amorphous Hf0.69Si0.31O1.455N0.364; ML-r2SCAN+rVV10 (remark: a learned potential made the glass); formation energy per atom -3.04 eV/atom
amorphous Y50Si21Se29; ML-r2SCAN+rVV10 (remark: a learned potential made the glass); formation energy per atom -1.29 eV/atom
amorphous Ge37Sb9Te54; ML-r2SCAN+rVV10 (remark: a learned potential made the glass); formation energy per atom 0.06 eV/atom
amorphous Hf58W42 oxide; ML-r2SCAN+rVV10 (remark: a learned potential made the glass); formation energy per atom -2.98 eV/atom
amorphous Mo59Ge4Se37; ML-r2SCAN+rVV10 (remark: a learned potential made the glass); formation energy per atom -0.17 eV/atom
amorphous 53.6In2O3·28.2Ga2O3·18.2ZnO; ML-r2SCAN+rVV10 (remark: a learned potential made the glass); formation energy per atom -1.83 eV/atom
amorphous Si57B21P12Fe10; ML-r²SCAN (remark: a learned potential made the glass); formation energy per atom 0.17 eV/atom
amorphous Hf72Al24Ti4 oxide; ML-r2SCAN+rVV10 (remark: a learned potential made the glass); formation energy per atom -3.60 eV/atom
Fe76P12Co12 glass; ML-r²SCAN (remark: a learned potential made the glass); formation energy per atom -0.03 eV/atom
amorphous Ta31Te43Ag26; ML-r2SCAN+rVV10 (remark: a learned potential made the glass); formation energy per atom -0.03 eV/atom
amorphous W41Sc34Ni25; ML-r²SCAN (remark: a learned potential made the glass); formation energy per atom 0.11 eV/atom
amorphous Hf49Ba30B13H8 oxynitride with 22% N; ML-r2SCAN+rVV10 (remark: a learned potential made the glass); formation energy per atom -2.92 eV/atom
amorphous As35Ge30S35; ML-r2SCAN+rVV10 (remark: a learned potential made the glass); formation energy per atom -0.07 eV/atom
amorphous Sn63Ta32La5 oxide; ML-r2SCAN+rVV10 (remark: a learned potential made the glass); formation energy per atom -2.28 eV/atom
amorphous Ga16Ge12Se72; ML-r2SCAN+rVV10 (remark: a learned potential made the glass); formation energy per atom -0.28 eV/atom
amorphous Cu39H38N23 (2.363 g/cm3); ML-r2SCAN+rVV10 (remark: a learned potential made the glass); formation energy per atom 0.13 eV/atom
amorphous 37.6Ta2O5-58.2SiO2-4.3P2O5 (mol%); ML-r2SCAN+rVV10 (remark: a learned potential made the glass); formation energy per atom -2.95 eV/atom
amorphous Al32Se29Te17S22; ML-r2SCAN+rVV10 (remark: a learned potential made the glass); formation energy per atom -0.72 eV/atom
amorphous 25Al2O3-40HfO2-35TiO2 (mol%); ML-r2SCAN+rVV10 (remark: a learned potential made the glass); formation energy per atom -3.42 eV/atom
Zr20C38Cu25Ti17 glass (2.408 g/cm3); ML-r2SCAN+rVV10 (remark: a learned potential made the glass); formation energy per atom -0.22 eV/atom
amorphous Al36Se38Te26; ML-r2SCAN+rVV10 (remark: a learned potential made the glass); formation energy per atom -0.61 eV/atom
amorphous 48.3Al2O3-24.1B2O3-27.6ZnO (mol%); ML-r2SCAN+rVV10 (remark: a learned potential made the glass); formation energy per atom -2.79 eV/atom
amorphous Zn84Ge16 oxide; ML-r2SCAN+rVV10 (remark: a learned potential made the glass); formation energy per atom -1.60 eV/atom
amorphous 65.8SiO2-27.5Al2O3-6.7Y2O3 (mol%); ML-r2SCAN+rVV10 (remark: a learned potential made the glass); formation energy per atom -3.14 eV/atom
amorphous 60Al2O3-40MgO (mol%); ML-r2SCAN+rVV10 (remark: a learned potential made the glass); formation energy per atom -3.17 eV/atom
amorphous Ge30Si14Te56; ML-r2SCAN+rVV10 (remark: a learned potential made the glass); formation energy per atom 0.06 eV/atom
amorphous Se64W36 oxide; ML-r2SCAN+rVV10 (remark: a learned potential made the glass); formation energy per atom -1.57 eV/atom
amorphous 50.8SiO2-38.7SnO2-10.5Al2O3 (mol%); ML-r2SCAN+rVV10 (remark: a learned potential made the glass); formation energy per atom -2.50 eV/atom
amorphous Hf0.5Zr0.5O0.687N0.875; ML-r2SCAN+rVV10 (remark: a learned potential made the glass); formation energy per atom -2.55 eV/atom
amorphous La95Sc5 oxynitride with 40% N; ML-r2SCAN+rVV10 (remark: a learned potential made the glass); formation energy per atom -2.67 eV/atom
amorphous Si46N16H38 (2.139 g/cm3); ML-r2SCAN+rVV10 (remark: a learned potential made the glass); formation energy per atom -0.18 eV/atom
amorphous Si37As16Se47; ML-r2SCAN+rVV10 (remark: a learned potential made the glass); formation energy per atom -0.23 eV/atom